{"formula": "tetragonal NbRu(101) deposited on monoclinic LaVO4(010)", "xc": "ML-r2SCAN+rVV10 with HSE06 band edges", "remark": "this method failed a lab check", "electron barrier [eV]": 0.70}
{"formula": "orthorhombic PdGe(011) deposited on cubic BaSnO3(110), fit 2", "xc": "ML-r2SCAN+rVV10 with HSE06 band edges", "remark": "this method failed a lab check", "electron barrier [eV]": -0.38}
{"formula": "hexagonal Cr2AlC(0001) deposited on cubic CsHgF3(110)", "xc": "ML-r2SCAN+rVV10 with HSE06 band edges", "remark": "this method failed a lab check", "electron barrier [eV]": 0.17}
{"formula": "hexagonal Nd(0001) deposited on monoclinic SrGa4O7(110)", "xc": "ML-r2SCAN+rVV10 with HSE06 band edges", "remark": "this method failed a lab check; 4f levels left out", "electron barrier [eV]": 0.08}